CsCr3Se5 (space group C2/m); ML-hybrid DFT (HSE06); electronic permittivity 8.7
RaSi4O9 (space group P-6c2); ML-DFT (r2SCAN); electronic permittivity 2.82
Ag2NaVF6 (space group C2/m); ML-hybrid DFT (HSE06); electronic permittivity 2.52
FeTe2 (space group Pnnm); ML-hybrid DFT (HSE06); electronic permittivity 16.3
BaRaCd2HgCl2O6 (space group P4/n); ML-hybrid DFT (HSE06); electronic permittivity 3.88
CdHAsTeO6 (space group Pm); ML-r2SCAN+U and HSE06; electronic permittivity 3.51
Rb2NaErF6 (space group Fm-3m); ML-hybrid DFT (HSE06); electronic permittivity 2.00
GeC (space group R3m); ML-r2SCANh; electronic permittivity 6.96
LiWO(IrO4) (space group Pnma); ML-r2SCAN+U and HSE06; electronic permittivity 5.94
ScLuO3 (space group R-3); ML-DFT (r2SCAN); electronic permittivity 4.19
Mg2InNbO6 (space group R3); ML-r2SCAN+U and HSE06; electronic permittivity 3.97
Mg2TaN3 (space group I4/m); ML-DFT (r2SCAN); electronic permittivity 4.72
C16H20N8O8Zn (space group P-1); ML-DFT (r2SCAN); electronic permittivity 2.84
Zr2Sb2O7 (space group C2/c); ML-hybrid DFT (HSE06); electronic permittivity 4.74
NiPt2O5 (space group Cmcm); ML-r2SCAN+U and HSE06; electronic permittivity 6.09
Ba3SrH8O8 (space group C2/m); ML-DFT (r2SCAN); electronic permittivity 2.94
ZrWO4 (space group I-4c2); ML-DFT (r2SCAN); electronic permittivity by r2SCAN 6.75
TiFe4Bi6O17 (space group P1); ML-hybrid DFT (HSE06); electronic permittivity 5.79
Sn4Te3Au2S18 (space group Ibam); ML-r2SCAN and r2SCAN+rVV10; electronic permittivity 7.17
Mg2(SO4)(OH)2 (space group C2/c); ML-DFT (r2SCAN); electronic permittivity 2.40
LiIn2Ge6PSe11S3 (space group C2); ML-hybrid DFT (HSE06); electronic permittivity 6.10
Gd6TaFe3N11 (space group Cc); ML-DFT (r2SCAN); electronic permittivity by r2SCAN 10.4
InBiO3 (space group P-31c); ML-hybrid DFT (HSE06); electronic permittivity 4.89
CdCl3 (space group C2/m); ML-hybrid DFT (HSE06); electronic permittivity 3.10